Surrogate-model predictions for materials that may not exist (not first-principles results).

Formula & Symmetry & Case & Functional & Remark & Result \\
\hline
interface between tungsten(110) and diamond-type carbon(111) & - & - & ML-r2SCAN+rVV10 & this method failed a lab check & separation work 2.99 J m⁻² \\
BiCoNb$_{10}$Pt$_{10}$Sn$_{9}$ & Pmm2, no. 25 & - & ML-r2SCAN & - & bulk elastic modulus 166 GPa \\
monoclinic lanthanum disilicate (011) grown on tetragonal Ca$_{3}$BN$_{3}$(110) & - & - & ML-r2SCAN+rVV10 with HSE06 band edges & - & barrier height for holes going from La$_{2}$Si$_{2}$O$_{7}$ to Ca$_{3}$BN$_{3}$ -3.76 eV \\
GdTa3O9 & P21/m & (100) surface & ML-r2SCAN & - & ionization energy 7.03 eV \\
Mn2Zr3O8 & P4332 & O vacancy, in the growth that favours it most & ML-r2SCAN with HSE06 band edges & further charges may be stable & formation energy ΔE$_{f}$ with the Fermi level at the center of the bandgap 1.47 eV \\
CrFeV$_{6}$ & P$\bar{4}$, no. 81 & paired Fe-on-V and V-on-Fe antisites, charge: 0 & ML-r2SCAN & - & swap energy ΔE$_{swap}$ for two nearby atoms -0.07 eV \\
O$_{9}$Ru$_{3}$Sr(100) surface & P2$_{1}$/m, no. 11 & - & ML-r2SCAN & - & specific surface energy 0.80 J m⁻² \\
Zr3SiO8 & I-42m & - & ML-GW (G0W0 from r2SCAN) & - & predicted energy gap 6.19 eV \\
BaNiBi2Te2Se2 & Cmcm & - & ML-r2SCAN+rVV10 & - & intraband plasma frequency 1.36 eV \\
trigonal GST(0001)/orthorhombic Si$_{2}$CN$_{4}$(100) stack, lattice match 2 & - & - & ML-r2SCAN+rVV10 & this method failed a lab check & ideal work of separation (W$_{sep}$) 0.30 J m⁻² \\
amorphous SiO2/HfO2 with an oxide layer of 75% Ti and 25% Bi & - & - & ML-r2SCAN & a learned potential made the glass; this method failed a lab check; the HfO2 is largely crystalline & threshold voltage shift -0.265 V \\
Ga$_{0.1875}$In$_{0.8125}$As/In$_{0.125}$Al$_{0.375}$Ga$_{0.5}$Sb interface grown on InP(001) & - & - & ML-HSE06 + SOC & this method failed a lab check & barrier height for holes going from In$_{0.8125}$Ga$_{0.1875}$As to In$_{0.125}$Al$_{0.375}$Ga$_{0.5}$Sb -0.67 eV \\